Task: estimate the ML-DFT-r2SCAN result for In8Ge3SbPbW4 [R3].
Answer: room-temperature resistivity 89 uOhm cm

Q: What does ML-r2SCAN+rVV10 give for ordered MgSnSb₁.₅P₀.₅ [C2]?
A: The K0 is 46 GPa.

Task: estimate the ML-HSE06 with spin–orbit coupling result for the Ge₀.₉₆₈₇₅Sn₀.₀₃₁₂₅/Cd₀.₀₆₂₅Mg₀.₉₃₇₅S heterojunction, (110) orientation, at the in-plane lattice constant of Si (remark: this method failed a lab check).
Answer: conduction band lineup (Cd₀.₀₆₂₅Mg₀.₉₃₇₅S measured from Ge₀.₉₆₈₇₅Sn₀.₀₃₁₂₅) 0.5 eV

Q: What does ML-DFT-r2SCAN give for VNb₅C₆ [C2/m]?
A: The ΔEf is -0.6 eV/atom.

Task: estimate the ML-DFT-r2SCAN result for Li4CuAgSb2 [P-4m2].
Answer: static relative permittivity 23

Q: What does ML-DFT-r2SCAN give for the (101) surface of KCo2N2 [I4/mcm]?
A: The electron work function is 2.9 eV.

Q: What does ML-DFT-r2SCAN give for Er₃O₄Cl [Cmcm] (300 K)?
A: The lattice thermal conductivity without isotope scattering is 6 W m-1 K-1.

Task: estimate the ML-DFT-r2SCAN result for a (211)-oriented Au₃Sn₂Ge₃P₆ surface [I4̄3m] (from the bulk band edges).
Answer: ionization potential (IP) 4.9 eV

Task: estimate the ML-r2SCAN+rVV10 result for the monolayer MoSe₂/TiN (110) interface.
Answer: work of separation without relaxation 1.2 J m-2

Q: What does ML-DFT-r2SCAN give for a (110)-oriented In₂Cr₃O₁₂ surface [P2₁3] (from the bulk band edges)?
A: The ionization potential (IP) is 9.5 eV.

Q: What does ML-r2SCAN+rVV10 give for Ba2PdBi3 [Pmm2]?
A: The free-carrier plasma frequency is 2.7 eV.

Task: estimate the ML model of a dielectric-dependent hybrid with spin–orbit coupling result for the CaTiO₃/Ca₀.₅Pb₀.₅Sn₀.₅Ti₀.₅O₃ heterojunction, (001) orientation, at the in-plane lattice constant of LSAT (remark: this method failed a lab check).
Answer: conduction band lineup (Ca₀.₅Pb₀.₅Sn₀.₅Ti₀.₅O₃ measured from CaTiO₃) 0.7 eV

Task: estimate the ML-r2SCAN+rVV10 with HSE06 band edges result for the Pnma Ca₂Ge (011)/Pmn2₁ Te₂SO₇ (010) heterojunction.
Answer: valence band lineup (Ca₂Ge measured from Te₂SO₇) 3.0 eV

Q: What does ML-DFT-r2SCAN give for one tin and one zirconium atom with their lattice sites swapped in ZrSnGe₆O₁₃ [P1̄] (charge: 0)?
A: The formation energy of a pair of neighbouring anti-site defects is 1.8 eV.

Q: What does ML-r2SCAN+rVV10 give for Ga₆Sn₂Ge₄Te₁₅ [I4] (300 K)?
A: The lattice thermal conductivity without isotope scattering is 1.0 W m-1 K-1.

Q: What does ML-DFT-r2SCAN give for In3Ta on amorphous HfO2 with 4.5 O/nm² between them (remark: a learned potential made the glass)?
A: The ideal work of separation with unrelaxed surfaces is 2.2 J m-2.